Surrogate-model predictions

ML-predicted r2SCAN predicts that Cu(i), q = -1 in 4H-SiC has a migration barrier of 1.76 eV.
ML-r2SCAN gives I(i) in the +1 charge state in GaN (P63mc) (wurtzite) an activation energy for migration of 1.13 eV.
ML-predicted r2SCAN predicts that vacancy-mediated Zr diffusion in CdTe (F-43m) (zinc-blende, on Cd's site, paired with a vacancy of Cd, charge -2) has a hopping barrier for long-range diffusion of 1.39 eV.
ML-predicted r2SCAN predicts that As in interstitial configuration [+1] in TiO2 (rutile) has a kinetic barrier to long-range diffusion of 0.95 eV.
estimated HSE06 predicts that interstitial As diffusion in HfO2 (P21/c) (monoclinic, charge +1) has an energy barrier for diffusion (excluding formation) of 2.84 eV.
ML-predicted r2SCAN predicts that Ba(Al) diffusing via V(Al) in fcc Al has an activation energy for migration of 1.53 eV.
ML-estimated r2SCAN gives rhenium migration by the interstitial mechanism in Si (Fd-3m) (diamond-cubic, charge +1) an activation energy for migration of 1.53 eV.
ML-r2SCAN gives magnesium migration by the interstitial mechanism in ZrO2 (P42/nmc) (tetragonal, charge +2) a hopping barrier for long-range diffusion of 2.15 eV.
estimated r2SCAN gives the Ge interstitial in charge state +2 in Sc2O3 (Ia-3) (bixbyite) a migration barrier of 1.54 eV.
ML-estimated HSE06 predicts that Pd atom at an interstitial site [0] in La2O3 (hexagonal) has a diffusion barrier of 0.67 eV.
surrogate r2SCAN gives interstitially diffusing Se in charge state 0 in Hf0.5Zr0.5O2 in hafnia's polar orthorhombic form, with Hf and Zr in alternate (001) planes a migration barrier of 0.93 eV.
ML-estimated r2SCAN gives Ba_Ta + V_Ta complex in TaN (P-6m2) (WC-type) a long-range migration barrier of 4.12 eV.
ML-r2SCAN gives Co in interstitial configuration carrying total charge 0 in SnO (P4/nmm) (tetragonal) a migration energy of 0.47 eV.
surrogate r2SCAN predicts that Zr_i^+2 in zinc-blende ZnTe has a migration enthalpy of 1.5 eV.
ML-estimated r2SCAN gives Mn on interstitial sites in charge state +3 in rhombohedral LiTaO3 a migration barrier of 1.82 eV.
ML-estimated r2SCAN gives interstitial N atoms with charge +3 in LaAlO3 (R-3c) (rhombohedral) a migration barrier of 1.02 eV.
estimated r2SCAN predicts that the +1 state of interstitially diffusing Mo in rutile GeO2 has a rate-limiting migration barrier of 1.34 eV.
ML-estimated r2SCAN predicts that migration of interstitial Pd in GaSb (F-43m) (zinc-blende, charge +1) has an activation energy for migration of 0.2 eV.
ML-predicted r2SCAN predicts that vacancy-mediated Be_Cu (V_Cu partner) in Cu (Fm-3m) (fcc) has a migration barrier of 0.75 eV.
estimated r2SCAN predicts that Pd_Si–V_Si pair in CoSi2 (Fm-3m) (fluorite-type) has a migration enthalpy of 1.79 eV.
estimated r2SCAN gives the +5 state of P in interstitial configuration in MoS2 (bulk 2H) a migration enthalpy of 1.74 eV.
ML-HSE06 predicts that migration of interstitial Sr in BAs (F-43m) (zinc-blende, charge +2) has a hopping barrier for long-range diffusion of 1.87 eV.
ML-predicted HSE06 gives the +2 state of Ge-site Ca with an adjacent Ge vacancy in germanium a migration barrier of 1.95 eV.
ML-estimated r2SCAN predicts that vacancy-mediated Sr diffusion in C (Fd-3m) (diamond-cubic, on C's site, paired with a vacancy of C, charge +2) has a migration barrier of 8.55 eV.